Estimated by a model fitted to DFT

Crystal & Functional & Remark & W_sep [J/m²] \\
\hline
orthorhombic Cu₂SnTe₃(010) on top of rhombohedral Bi₂Se₃(0001) & surrogate r²SCAN+rVV10 & this method failed a lab check: work of separation & 0.21 \\